# Surrogate-model predictions for possibly hypothetical materials (not simulated directly)

amorphous Si89Zr11 oxynitride with 42% N / ML-r²SCAN with HSE06's shift (remark: a learned potential made the glass; this method failed a lab check) / optical constant n at 633 nm 1.807
amorphous 86.4ZrO₂·11.4Al₂O₃·2.3Ta₂O₅ / ML-r²SCAN with HSE06's shift (remark: a learned potential made the glass; this method failed a lab check) / optical constant n at 633 nm 2.117
amorphous 25.8Y₂O₃·44TiO₂·30.2HfO₂ / ML-r²SCAN with HSE06's shift (remark: a learned potential made the glass; this method failed a lab check) / optical constant n at 633 nm 2.138
amorphous Y64Ta30Al6 oxide / ML-r²SCAN with HSE06's shift (remark: a learned potential made the glass; this method failed a lab check) / optical constant n at 633 nm 2.022
amorphous 51.5Al₂O₃·24.2HfO₂·24.2TiO₂ / ML-r²SCAN with HSE06's shift (remark: a learned potential made the glass; this method failed a lab check) / optical constant n at 633 nm 1.885
amorphous 75ZrO₂·13.8Bi₂O₃·11.2Al₂O₃ / ML-r²SCAN with HSE06's shift (remark: a learned potential made the glass; this method failed a lab check) / optical constant n at 633 nm 2.194
amorphous ZrO₁.₀₆₃N₀.₆₂₄ / ML-r²SCAN with HSE06's shift (remark: a learned potential made the glass; this method failed a lab check) / optical constant n at 633 nm 2.517
amorphous 39.5TiO₂·30.5ZrO₂·13Al₂O₃·16.9HfO₂ / ML-r²SCAN with HSE06's shift (remark: a learned potential made the glass; this method failed a lab check) / optical constant n at 633 nm 2.153
amorphous In₅₂C₂₉N₁₉ (mass density 2.847 g cm⁻³) / ML-r²SCAN with HSE06's shift (remark: a learned potential made the glass; this method failed a lab check) / optical constant n at 633 nm 2.95
amorphous 29.9La₂O₃·37.7SiO₂·32.5BaO / ML-r²SCAN with HSE06's shift (remark: a learned potential made the glass; this method failed a lab check) / optical constant n at 633 nm 1.871
amorphous Sn70Al14Zn10Zr6 oxide / ML-r²SCAN with HSE06's shift (remark: a learned potential made the glass; this method failed a lab check) / optical constant n at 633 nm 2.026
amorphous 70SiO₂·30SrO / ML-r²SCAN with HSE06's shift (remark: a learned potential made the glass; this method failed a lab check) / optical constant n at 633 nm 1.571
amorphous 87TiO₂·13HfO₂ / ML-r²SCAN with HSE06's shift (remark: a learned potential made the glass; this method failed a lab check) / optical constant n at 633 nm 2.397
amorphous Zn49In33Ga12Zr6 oxide / ML-r²SCAN with HSE06's shift (remark: a learned potential made the glass; this method failed a lab check) / optical constant n at 633 nm 2.081
amorphous Zr44Ni37Mg19 oxide / ML-r²SCAN with HSE06's shift (remark: a learned potential made the glass; this method failed a lab check) / optical constant n at 633 nm 2.063
amorphous 74.3Al₂O₃·11.4Ta₂O₅·4.8La₂O₃·9.5HfO₂ / ML-r²SCAN with HSE06's shift (remark: a learned potential made the glass; this method failed a lab check) / optical constant n at 633 nm 1.796
amorphous Si₆₄H₃₆ (mass density 2.074 g cm⁻³) / ML-r²SCAN with HSE06's shift (remark: a learned potential made the glass; this method failed a lab check) / optical constant n at 633 nm 3.52
amorphous Si58La25P17 oxide / ML-r²SCAN with HSE06's shift (remark: a learned potential made the glass; this method failed a lab check) / optical constant n at 633 nm 1.631
amorphous Hf₀.₇₉Nb₀.₂₁O₀.₆₆₆N₀.₉₅₉ / ML-r²SCAN with HSE06's shift (remark: a learned potential made the glass; this method failed a lab check) / optical constant n at 633 nm 2.601
amorphous 71.8SiO₂·28.2Ga₂O₃ / ML-r²SCAN with HSE06's shift (remark: a learned potential made the glass; this method failed a lab check) / optical constant n at 633 nm 1.598
amorphous 68SiO₂·20ZrO₂·12MgO / ML-r²SCAN with HSE06's shift (remark: a learned potential made the glass; this method failed a lab check) / optical constant n at 633 nm 1.629
amorphous Ge71Hf15Si14 oxide / ML-r²SCAN with HSE06's shift (remark: a learned potential made the glass; this method failed a lab check) / optical constant n at 633 nm 1.681
amorphous Si₀.₈₄Ti₀.₁₆O₁.₀₂₁N₀.₆₅₃ / ML-r²SCAN with HSE06's shift (remark: a learned potential made the glass; this method failed a lab check) / optical constant n at 633 nm 1.851
amorphous 36ZrO₂·34TeO₂·30TiO₂ / ML-r²SCAN with HSE06's shift (remark: a learned potential made the glass; this method failed a lab check) / optical constant n at 633 nm 2.196